amorphous Nd0.6Ta0.4Te1.16N0.5 on GaN by ML-r2SCAN with hybrid band edges (remark: a learned potential made the glass; this method failed a lab check; 4f levels left out) → conduction band offset (barrier for electrons) 0.81 eV
tetragonal ZrO$_2$(100)/orthorhombic BaTiO$_3$(100) heterostructure by ML-r2SCAN+rVV10 with HSE06 band edges → VBO (ZrO$_2$ relative to BaTiO$_3$) -0.35 eV
Gd2HfSe5 (space group Pnma) by ML-r²SCAN → formation energy per atom -1.92 eV/atom
CaW$_6$O$_{12}$ (space group R3), temperature: 300 by ML-r²SCAN → directionally averaged lattice thermal conductivity κ$_l$ at 300 K for a monoisotopic composition (Peierls–Boltzmann equation, r2SCAN) 6.2 W m⁻¹ K⁻¹
F-43m CuCl(110) on Amm2 La4O4Se3(100) by ML-r2SCAN+rVV10 with HSE06 band edges → VBO (CuCl relative to La$_4$O$_4$Se$_3$) 0.08 eV
ordered KY$_5$Hf$_{2.5}$Zr$_{2.5}$O$_{18}$ (space group Cmm2) by ML-PBEsol (remark: without LO-TO splitting) → ω$_{max}$(Γ) 767 cm⁻¹
La6Ti9C5N5 (space group I4mm), (102) surface by an ML model of the study of adsorption in HSE06 (starting from r2SCAN's structures) → adsorption energy E$_{ads}$ of H at the HSE06 level -1.21 eV
trigonal CaMg$_2$Sb$_2$(0001)/monoclinic ScAl$_3$N$_4$(010) [wurtzite (11-20)] heterostructure by ML-r2SCAN+rVV10 with HSE06 band edges → VBO (CaMg$_2$Sb$_2$ relative to ScAl$_3$N$_4$) 2.46 eV
orthorhombic AlInN$_2$(010) [wurtzite (10-10)]/tetragonal HfO$_2$(100) heterostructure by ML-r2SCAN+rVV10 with HSE06 band edges → VBO (AlInN$_2$ relative to HfO$_2$) 1.55 eV
SrHfO$_3$(001) (orthorhombic perovskite structure) with an Al(001) overlayer by ML-r2SCAN+rVV10 with HSE06 band edges → E$_c$ − E$_F$ at the interface 1.30 eV
Sb$_5$Se$_6$ (space group Pca2$_1$) by ML-r2SCAN+rVV10 → bulk modulus B 27.2 GPa
amorphous Si57Sr26Al17 oxynitride with 50% N by ML-r2SCAN+rVV10 (remark: a learned potential made the glass) → mass density ρ$_m$ 3.37 g/cm^3